Learned estimates of DFT results for materials that may not exist (not first-principles results).

When Pm-3m CsHgF3(110) on Fm-3m MgS(100) is calculated with ML-r2SCAN+rVV10 with HSE06 band edges, the hole barrier from CsHgF<sub>3</sub> into MgS is -1.32 eV.